# ML estimates for possibly hypothetical materials (not simulated directly)

When W replacing Ta in Lu1 O4 Ta1 (P2/c, #13) is calculated with ML-HSE06 (remark: further charges may be stable), the charge-state transition level (0/−) referenced to the VBM is 4.6 eV. We ran ML-r2SCAN with HSE06 band edges on C on O's site in CsTaB2O6 (Pmn21) (remark: further charges may be stable) and found that its charge-state transition level (0/−) referenced to the VBM is 3.1 eV.